Estimates for ideal, clean interfaces

According to ML-estimated r2SCAN+rVV10, the cubic BP(100)/cubic ScNiBi(110) interface has a work of separation of 2.31 J/m². According to ML-estimated r2SCAN+rVV10, RuAl(110) deposited on MoSi<sub>2</sub>(001) (molybdenum disilicide type) (remark: this method has passed no lab check, and failed one on pairs that react) has a work of separation of 4.2 J/m². According to ML-estimated r2SCAN+rVV10, I-4 Ni3P(100) on Pm-3m NbO(100) has a work of separation of 4.17 J/m². According to ML-estimated r2SCAN+rVV10, P63/mcm Sc5Ge3(10-11) on P-421m BaTe3(100) (remark: this method failed a lab check: work of separation) has a work of separation of 2.04 J/m². According to ML-estimated r2SCAN+rVV10, the full-Heusler Co<sub>2</sub>FeAl(100)/orthorhombic LaRh(010) interface has a work of separation of 3.1 J/m². According to ML-estimated r2SCAN+rVV10, Pnma CaTiO3(001) on P-4m2 InGaSb2(100) [zincblende (110)] has a work of separation of 0.53 J/m². At the ML-estimated r2SCAN+rVV10 level, the tetragonal MnGa(001)/orthorhombic GeAsSe(001) interface (remark: this method failed a lab check: work of separation) shows a work of separation of 1.76 J/m². At the ML-estimated r2SCAN+rVV10 level, the cubic ScAl<sub>3</sub>(110)/palmierite-type Ba<sub>3</sub>V<sub>2</sub>O<sub>8</sub>(01-12) interface (remark: this method failed a lab check: work of separation) shows a work of separation of 1.27 J/m². According to ML-estimated r2SCAN+rVV10, the B2 TmTl(111)/hexagonal BaAgP(0001) interface (remark: this method failed a lab check: work of separation) has a work of separation of 1.32 J/m². At the ML-estimated r2SCAN+rVV10 level, the rhombohedral MoB<sub>2</sub>(10-14)/L12 ThRh<sub>3</sub>(111) interface shows a work of separation of 3.83 J/m². According to ML-estimated r2SCAN+rVV10, Ba(110) deposited on V-terminated VB<sub>2</sub>(0001) (aluminium diboride type) (remark: this method has passed no lab check, and failed one on pairs that react) has a work of separation of 1.79 J/m². According to ML-estimated r2SCAN+rVV10, Tl(0001) deposited on Ga<sub>2</sub>O<sub>3</sub>(010) (β-gallia structure) (remark: this method failed a lab check: a work of adhesion's change between two substrates) has a work of separation of 0.92 J/m².